Machine-learning estimates, not calculations

{"formula": "4H-SiC", "case": "pair made of phosphorus incorporated on the carbon sublattice and strontium incorporated on the carbon sublattice", "xc": "estimated hybrid DFT (HSE06)", "binding energy (positive if they attract) (P_C(+1) + Sr_C(+1) → P_C–Sr_C(+2)) [eV]": 0}